Ni2BiTeSe (R-3m, #166); ML-r2SCAN+rVV10; hyperbolic bandwidth: 0.00 eV
Ba4Mn3O8Cl2 (I4/mmm, #139); ML-r2SCAN+U+rVV10; phonon band centre: 266 cm^-1